A fitted model's guesses for possibly hypothetical materials (not first-principles results)

Within ML-r2SCAN with HSE06 band edges, Si_As in KAsF6 [R-3m] (remark: further charges may be stable) is found to have a transition level above valence band (0/-1) of 3.73 eV.
Zn on S's site in Zn3NiS4 [I-42m] was studied in ML-r2SCAN with HSE06 band edges (remark: further charges may be stable), where its transition level above valence band (0/-1) equals 1.91 eV.
Mg_Ga in GaAl2P3 [Cc] was studied in ML-DD-RSH-CAM (remark: further charges may be stable), where its transition level above valence band (0/-1) equals 0.09 eV.
Within ML-DFT-HSE06, V_Cr in La2ScCrSe6 [P21/c] (remark: further charges may be stable) is found to have a transition level above valence band (0/-1) of 0.26 eV.
Within ML-r2SCAN+rVV10 with HSE06 band edges, C on As's site in MgHgSn2As4 [I-4] (remark: further charges may be stable) is found to have a transition level above valence band (0/-1) of 0.00 eV.
Mg_Al in Cu2InAlTe4 [I-4] was studied in ML-r2SCAN+rVV10 with HSE06 band edges (remark: further charges may be stable), where its transition level above valence band (0/-1) equals 0.03 eV.
Within ML-r2SCAN+rVV10 with HSE06 band edges, Yb_Cd in CdBeTe2 [I-42d] (remark: further charges may be stable) is found to have a transition level above valence band (0/-1) of 2.26 eV.
Within ML-r2SCAN+rVV10 with HSE06 band edges, V_Ga in GaAl2N3 [Cmc21] (remark: further charges may be stable) is found to have a transition level above valence band (0/-1) of 1.91 eV.
Within ML-DFT-HSE06, vanadium substituting for C in C15H10ClNO4S [P-1] (remark: further charges may be stable) is found to have a transition level above valence band (0/-1) of 2.89 eV.
Within ML-r2SCAN with HSE06 band edges, N_O in AgLaO2 [Pna21] (remark: further charges may be stable) is found to have a transition level above valence band (0/-1) of 1.50 eV.
S_O in RbZnGe2O7 [Ama2] was studied in ML-r2SCAN with HSE06 band edges (remark: further charges may be stable), where its transition level above valence band (0/-1) equals 3.22 eV.
Within ML-r2SCAN+rVV10 with HSE06 band edges, V_Se in Sn4Se3S [P-1] (remark: further charges may be stable) is found to have a transition level above valence band (0/-1) of 0.81 eV.
N_Se in CsBaPSe4 [P21/m] was studied in ML-DFT-HSE06 (remark: further charges may be stable), where its transition level above valence band (0/-1) equals 0.88 eV.
N_S in Cu2CdGeSe2S2 [C2] was studied in ML-r2SCAN with HSE06 band edges (remark: further charges may be stable), where its transition level above valence band (0/-1) equals 0.21 eV.
N_O in Mg4CdO5 [C2/m] was studied in ML-r2SCAN+rVV10 with HSE06 band edges (remark: further charges may be stable), where its transition level above valence band (0/-1) equals 1.88 eV.
Within ML-DD-RSH-CAM, interstitial H in PbTi3O7 [P21/m] (remark: further charges may be stable) is found to have a transition level above valence band (0/-1) of 3.78 eV.
Within ML-DFT-HSE06, Fe_Ge in Ge3N4 [P63/m] (remark: further charges may be stable) is found to have a transition level above valence band (0/-1) of 1.07 eV.
Within ML-r2SCAN+rVV10 with HSE06 band edges, N on Te's site in GeSi2Te4SeS [I212121] (remark: further charges may be stable) is found to have a transition level above valence band (0/-1) of 0.25 eV.
Within ML-r2SCAN with HSE06 band edges, N_i in Mg2PuN3 [Pnma] (remark: further charges may be stable) is found to have a transition level above valence band (0/-1) of 1.26 eV.
V_Sr in SrSc2Te4 [Pnma] was studied in ML-r2SCAN+rVV10 with HSE06 band edges (remark: further charges may be stable), where its transition level above valence band (0/-1) equals 0.02 eV.
Within ML-DFT-HSE06, V_P in Zn2Ge2AsP3 [C2] (remark: further charges may be stable) is found to have a transition level above valence band (0/-1) of 0.74 eV.
Zn_Al in Al4SiS8 [F-43m] was studied in ML-r2SCAN+rVV10 with HSE06 band edges (remark: further charges may be stable), where its transition level above valence band (0/-1) equals 0.51 eV.
Within ML-DFT-HSE06, Ca_Y in YAl7N8 [Cm] (remark: further charges may be stable) is found to have a transition level above valence band (0/-1) of 1.06 eV.
Within ML-DFT-HSE06, F_O in CuPt2O3 [Cccm] (remark: further charges may be stable) is found to have a transition level above valence band (0/-1) of 1.35 eV.
Cr_Zn in Ca5ZnO6 [C2/m] was studied in ML-r2SCAN with HSE06 band edges (remark: further charges may be stable), where its transition level above valence band (0/-1) equals 4.79 eV.
Within ML-r2SCAN+rVV10 with HSE06 band edges, S on Cl's site in ReBr2Cl2 [Fdd2] (remark: further charges may be stable) is found to have a transition level above valence band (0/-1) of 1.33 eV.
Within ML-r2SCAN with HSE06 band edges, N on O's site in SrZn2(AsO4)2 [P21/c] (remark: further charges may be stable) is found to have a transition level above valence band (0/-1) of 2.94 eV.
Within ML-DFT-HSE06, C on As's site in As2Te3 [C2/m] (remark: further charges may be stable) is found to have a transition level above valence band (0/-1) of 0.14 eV.
Within ML-DD-RSH-CAM, V_N in Li18H6F6N2O4 [P21/c] (remark: further charges may be stable) is found to have a transition level above valence band (0/-1) of 6.63 eV.
Within ML-r2SCAN with HSE06 band edges, Li_Cd in MgCd3O4 [Pmn21] (remark: further charges may be stable) is found to have a transition level above valence band (0/-1) of 0.61 eV.
F_i in LuAl2O4F [P32] was studied in ML-DFT-HSE06 (remark: further charges may be stable), where its transition level above valence band (0/-1) equals 1.54 eV.
Within ML-r2SCAN+rVV10 with HSE06 band edges, Ag vacancy in AgInSeS [Cc] (remark: further charges may be stable) is found to have a transition level above valence band (0/-1) of 0.03 eV.